Estimates for ideal, clean interfaces

## Ca(111)/β-silicon nitride-type Si3N4(10−10) interface
ML-predicted r2SCAN+rVV10 results
remark: this method failed its lab check
W_sep: 1.9 J/m2